Neural-network predictions for real and hypothetical materials (not calculations):

Q: What does ML-r2SCAN+rVV10 give for iron(110) on a lithium gallate (100) (β-NaFeO2 structure) substrate (remark: this method failed a lab check)?
A: The interface separation energy is 2.29 J/m2.

Task: estimate the ML-r2SCAN+rVV10 result for osmium(0001) on a niobium monoboride (111) (CrB structure) substrate (remark: this method failed a lab check).
Answer: interface separation energy 5.25 J/m2

Q: What does ML-r2SCAN+rVV10 give for Rh(111) on HfSi(111) (FeB structure) (remark: this method failed a lab check)?
A: The interface separation energy is 4.85 J/m2.

Task: estimate the ML-r2SCAN+rVV10 result for lead(111) on a lithium oxide (111) (antifluorite structure) substrate (remark: this method failed a lab check).
Answer: interface separation energy 0.36 J/m2

Task: estimate the ML-r2SCAN+rVV10 result for Bi(0001) on CeO2(111) (fluorite structure) (remark: this method failed a lab check).
Answer: interface separation energy 0.38 J/m2

Q: What does ML-r2SCAN+rVV10 give for tin(100) on a titanium disilicide (010) (C49 structure) substrate (remark: this method failed a lab check)?
A: The interface separation energy is 1.56 J/m2.

Q: What does ML-r2SCAN+rVV10 give for Ag(111) on Ta2Si(112) (CuAl2 structure) (remark: this method failed a lab check)?
A: The interface separation energy is 2.58 J/m2.

Task: estimate the ML-r2SCAN+rVV10 result for cobalt(0001) on a TiSi-terminated pentatitanium trisilicide (0001) (Mn5Si3 structure) substrate (remark: this method failed a lab check).
Answer: interface separation energy 3.90 J/m2

Task: estimate the ML-r2SCAN+rVV10 result for gallium(010) on a germanium dioxide (0001) (quartz structure) substrate (remark: this method failed a lab check).
Answer: interface separation energy 0.28 J/m2

Q: What does ML-r2SCAN+rVV10 give for magnesium(0001) on an iridium oxide (110) (rutile structure) substrate (remark: this method failed a lab check)?
A: The interface separation energy is 3.84 J/m2.

Q: What does ML-r2SCAN+rVV10 give for rhenium(0001) on a BaO-terminated barium zirconate (001) (cubic perovskite structure) substrate (remark: this method failed a lab check)?
A: The interface separation energy is 0.86 J/m2.

Task: estimate the ML-r2SCAN+rVV10 result for Os(0001) on LaOBr(001) (matlockite structure) (remark: this method failed a lab check).
Answer: interface separation energy 0.48 J/m2

Q: What does ML-r2SCAN+rVV10 give for CuPd(110) on Sc2Si2O7(110) (thortveitite structure) (remark: this method failed a lab check)?
A: The interface separation energy is 0.90 J/m2.

Q: What does ML-r2SCAN+rVV10 give for thallium(0001) on a lanthanum scandate (001) (orthorhombic perovskite structure) substrate (remark: this method failed a lab check)?
A: The interface separation energy is 0.58 J/m2.

Task: estimate the ML-r2SCAN+rVV10 result for Be(0001) on Ta2O5(100) (B-type pentoxide structure) (remark: this method failed a lab check).
Answer: interface separation energy 0.87 J/m2

Q: What does ML-r2SCAN+rVV10 give for iridium(111) on a magnesium diboride (10−11) (aluminium diboride structure) substrate (remark: this method failed a lab check)?
A: The interface separation energy is 3.98 J/m2.